Source of all values: a machine-learned model estimating the named method's output, not calculations or measurements. Some random noise has been added.

Property: binding energy Eb (neutral defects, isolated defects minus complex); system: the boron-scandium pair (B_{Si}–Sc_{i}) in Si; ML-predicted HSE06 hybrid DFT value: 1.69 eV.
ML-predicted r2SCAN meta-GGA predicts the work of separation after relaxation for W2C(101) coated with Zn(0001), with chlorine impurities at 3.5e14 cm⁻² at the boundary (remark: not checked against measurements) to be 1.1 J/m².
The ML-predicted HSE06 hybrid DFT prediction for the binding energy (energy released on pairing) for neutral pair from neutral constituents of a N_{S}-V_{S} pair in tungstenite (WS2) (P63/mmc) is 0.4 eV.
The entry for a pair made of a substitutional Sr impurity at the Ge site and a substitutional Ga impurity at the Si site in zinc blende Si0.5Ge0.5 (F-43m, cubic, ordered alloy phase) records the ML-predicted HSE06 hybrid DFT binding energy (positive if they attract) (between neutral defects) as 1.10 eV.
If you need the minimum segregation energy (interface minus semiconductor interior, at the most favourable site) for an interstitial palladium atom at the interface of RhSn2 on Si(100) (remark: an idealized interface), ML-predicted r2SCAN meta-GGA gives -1.8 eV.
Checked the ML-predicted r2SCAN meta-GGA interfacial work of separation for an interface holding oxygen at a coverage of 0.42 ML between Mo(110) and YF3(010) (remark: not checked against measurements) and got about 0.44 J/m².
For interstitial Co next to interstitial Pd in zinc-blende ZnS (F-43m), ML-predicted HSE06 hybrid DFT gives the pair binding energy (positive means attraction) for neutral defects as 1.49 eV.
The ML-predicted HSE06 hybrid DFT functional places the binding energy of the complex (energy released on pairing) for neutral defects for Te on Ge's site next to interstitial Zn in diamond-cubic Ge (Fd-3m) at 0.6 eV.
Checked the ML-predicted r2SCAN meta-GGA work of separation for an overlayer of Ni(111) on LaInO3(100) with 6.4e14 atoms/cm² of silicon at the buried interface (remark: not checked against measurements) and got 1.6 J/m².
For reference, the ML-predicted r2SCAN+rVV10 relaxed film-substrate work of separation for the Rh(111)/VN(001) junction incorporating 4.3 silicon atoms per square nanometre (remark: this method has passed no lab check, and failed one on pairs that react) is about 2.2 J/m².
With ML-predicted r2SCAN meta-GGA, the segregation energy (energy change on moving the dopant from inside the semiconductor to its most stable interface site) for interstitial nitrogen where Na meets SiGe(100) (remark: an idealized interface) is -1.6 eV.
Going by ML-predicted HSE06 hybrid DFT, the E_b (isolated defects minus complex) for neutral pair from neutral constituents for a substitutional Al atom paired with interstitial Na in α-Ge should be 0.97 eV.
Applied to the tellurium-vacancy pair (Te_O–V_Sr) in tetragonal strontium titanate, ML-predicted HSE06 hybrid DFT gives the pair binding energy (neutral defects, isolated defects minus complex) as about 3.4 eV.
ML-predicted HSE06 hybrid DFT binding energy (positive if they attract) (between neutral defects) for the Cr–Mg complex (Crᵢ–Mg_{Ge}) in diamond-cubic germanium: about 2.18 eV.
